Learned estimates of DFT results for real and hypothetical materials:

Calculations on Ba15CdO4F24 (Cm) with ML-r2SCAN and HSE06 yield a static k value of 9.9.

With ML-r2SCAN+rVV10, we obtain for R-3m Bi2Te2S(0001) on I-4 Cu2ZnSnS4(001), fit 2 (remark: this method failed a lab check) an interfacial work of separation of 0.47 J/m^2.